# Machine-learning estimates (not first-principles results)

| crystal | space group | case | method | isotopically pure lattice thermal conductivity [W/(m K)] |
|---|---|---|---|---|
| Ca₆V₂Ga₆Ge₇O₃₄ | P321, no. 150 | at 300 K | ML-r2SCAN meta-GGA | 1.0 |
| GeS2 | I-42d | at 300 K | ML-r2SCAN meta-GGA | 7 |